About these data: all values are estimated by a machine-learned model of the named method and are neither calculated nor measured. Some random noise has been added.

The ML-estimated r2SCAN data give the relaxed work of separation (cost per unit area of detaching the film, with the impurity on the more favourable face) for the Co(0001)/corundum-type In2O3(01-12) interface with F at an areal density of 11.8 nm^-2 (remark: not checked against measurements) as 0.6 J/m2.
Checked the ML-estimated r2SCAN relaxed work of separation (cost per unit area of detaching the film, with the impurity on the more favourable face) for TiAl(101) on Ti-ended Mn5Si3-type Ti5Si3(10-11) with 1.2e15 atoms/cm² of Cr where the two meet (remark: not checked against measurements) and got about 3.7 J/m2.
At the ML-estimated r2SCAN level, the interfacial work of separation for polar orthorhombic hafnia-type ZrO2(110) covered first with a sheet density of 1.1e15 F atoms per cm² and then with W(110) (remark: not checked against measurements) is 1.01 J/m2.
With ML-estimated HSE06, the binding energy (drop in energy from two distant neutral defects to one neutral pair) for the nearest-neighbour pair of Au at an interstitial site and substitutional Sc on the W site in WSe2 (P63/mmc) is 1.5 eV.
At the ML-estimated r2SCAN level, the relaxed adhesion energy (work per area to split the interface, minimized over which surface keeps the impurity) for the Cd(0001)/Al-ended Ti2AlN(0001) (211 MAX structure) boundary decorated with 7.5 atoms/nm² of C (remark: not checked against measurements) is about 0.1 J/m².
For the neutral complex binding energy of the nearest-neighbour pair of interstitial Ti and Re substituting for W in bulk 2H-WS2, ML-estimated HSE06 yields 1.4 eV.
With the ML-estimated HSE06 functional, the vacancy-dopant cluster binding energy (amount by which the neutral cluster lies below all its isolated neutral parts) for a dopant-vacancy complex of composition Se3AsV in silicon works out to 9.6 eV.
The ML-estimated r2SCAN work of separation after relaxation for a film of Tl(0001) on LiYF4(112) (scheelite structure) with B at an areal density of 5.0 nm^-2 at the interface (remark: not checked against measurements) is 0.2 J/m2.
According to ML-estimated HSE06, the binding energy (neutral pair relative to its separate neutral parts, positive if bound) for Sb occupying one N site and Co at an interstitial site on neighbouring sites in cubic BN equals 1.6 eV.
According to ML-estimated HSE06, the binding energy (neutral pair relative to its separate neutral parts, positive if bound) for Pd at an interstitial site in the first coordination shell of the Br-on-O substitution in α-Al2O3 equals about 0.2 eV.
